{"compound": "triclinic RbTlRuO4", "space_group": "No. 2", "method": "ML-r2SCAN+rVV10", "energy separation to the next valence band of the same spin [eV]": 0.033}
{"compound": "monoclinic Ni2FeNbO6", "space_group": "No. 5", "method": "ML-r2SCAN+U", "energy separation to the next valence band of the same spin [eV]": 0.041}